# Properties predicted by machine learning for materials that may not exist (not first-principles results)

Compound; Theory; Remark; Work of separation W_sep [J/m²]
double-layer NbBi2Te4; ML-r2SCAN+rVV10; this method failed a lab check; 0.327
double-layer ZrHfSe4; ML-r2SCAN+rVV10; this method failed a lab check; 0.285
double-layer Bi2SO6; ML-r2SCAN+rVV10; this method failed a lab check; 0.433
double-layer CuAlP2Se6; ML-r2SCAN+rVV10; this method failed a lab check; 0.270
bilayer InSiS3; ML-r2SCAN+rVV10; this method failed a lab check; 0.242
double-layer CdGeO3(H2O); ML-r2SCAN+rVV10; this method failed a lab check; 0.448
double-layer MoZnTeO6; ML-r2SCAN+rVV10; this method failed a lab check; 0.539
double-layer TaTe3; ML-r2SCAN+rVV10; this method failed a lab check; 0.404
bilayer MnBi2Te4; ML-r2SCAN+rVV10; this method failed a lab check; 0.301
double-layer PtI2O6; ML-r2SCAN+rVV10; this method failed a lab check; 0.770
bilayer Mn3S4; ML-r2SCAN+rVV10; this method failed a lab check; 0.434
double-layer Na2Sn(OH)6; ML-r2SCAN+rVV10; this method failed a lab check; 0.434